Approximate values: calculated results with some random noise added.

Result for a (10-15) grain boundary in Ru with S for its roomy atom, approximate r2SCAN (VASP, on a learned potential's structure, cutoff ev: 450, mesh ang: 32, semicore: True) level, mean segregation energy ΔE_seg per point defect: about -1.71 eV.
The mean segregation energy ΔE_seg per point defect obtained with approximate DFT (r2SCAN) for the chlorine-substituted Σ5(310) grain boundary in iridium (roomy site) is -2.69 eV.
Checked the approximate DFT (r2SCAN) mean segregation energy ΔE_seg per point defect for a Σ11(332) grain boundary in Mo with C in hole 3 and C for its roomy atom and O for its tight atom and got about -0.8 eV.
For the Ru(112̄4) GB with C_i at site 2, approximate r2SCAN (Ansatz, on a learned potential's structure, mesh ang: 32) gives the mean segregation energy ΔE_seg per point defect as about -1.15 eV.
Approximate r2SCAN (VASP, on a learned potential's structure, mesh ang: 32) | the Rh Σ13(320) GB with interstitial S (site 1), substitutional Si (expanded site) and substitutional S (compressed site) | mean segregation energy ΔE_seg per point defect | about -1.0 eV
The predicted mean segregation energy ΔE_seg per point defect for a Σ17(410) grain boundary in Cu with substitutional O at the loose site, using approximate HSE06 (Ansatz, on a learned potential's structure, coarse mesh), is -0.73 eV.
In this work, the mean segregation energy ΔE_seg per point defect for the C-segregated Σ11(113) GB of Cu (2× cell, interstitial position 1) at the approximate r2SCAN (Ansatz, on a learned potential's structure, coarse mesh) level is about -1.08 eV.
Approximate HSE06 (Ansatz, on a learned potential's structure, coarse mesh) predicts the mean segregation energy ΔE_seg per point defect for the Σ13(510) boundary of Mo with C occupying interstitial position 1 to be -2.57 eV.
For a (11-22) grain boundary in Ru with C in hole 1, we find the approximate LDA (Quantum ESPRESSO, on a learned potential's structure, mesh ang: 40) mean segregation energy ΔE_seg per point defect to be -1.21 eV.
According to approximate LDA (Quantum ESPRESSO, on a learned potential's structure), the mean segregation energy ΔE_seg per point defect for a Σ5(210) grain boundary in copper with sulfur replacing the host atom at the small-volume site equals about -1.22 eV.
